Surrogate-model predictions for possibly hypothetical materials

Crystal & Space group & Functional & max. longitudinal piezo voltage constant g [mV m/N] \\
\hline
Mg3B6C8 & C2221 & ML-r2SCAN & 10 \\
MgGeSiO5 & Cc & ML-r2SCAN & 57 \\
LuY$_{3}$O$_{6}$ & C2 & ML-r²SCAN and HSE06 & 2 \\
NO$_{3}$Cl & P2$_{1}$2$_{1}$2$_{1}$ & ML-r²SCAN+rVV10 and r²SCAN & 51 \\
Zn$_{4}$O$_{4}$F$_{2}$S & Amm2 & ML-r2SCAN & 118 \\
NaTeP & P6$_{3}$mc & ML-r²SCAN+rVV10 and r²SCAN & 141 \\
SrTiPdO$_{6}$ & P312 & ML-r²SCAN and HSE06 & 21 \\
hexagonal KLiSO$_{4}$ & - & ML-r2SCAN & 82 \\
Hf2Ni2AlSb & I-42d & ML-r2SCAN & 8 \\
Ni$_{4}$ZnO$_{5}$ & I4 & ML-r2SCAN & 14 \\
Si$_{2}$ON$_{2}$ & Aea2 & ML-r2SCAN & 28 \\
GeZr$_{3}$O$_{9}$ & Cc & ML-r²SCAN+U and HSE06 & 36 \\
HfZrCo$_{2}$Sb$_{2}$ & Pm & ML-r2SCAN & 12 \\
HgSc4P4S & R3m & ML-r²SCAN+rVV10 and r²SCAN & 18 \\
Rb4MgSi2Se6 & C2 & ML-r2SCAN & 25 \\
MgCd$_{2}$S$_{3}$ & Cc & ML-r2SCAN & 88 \\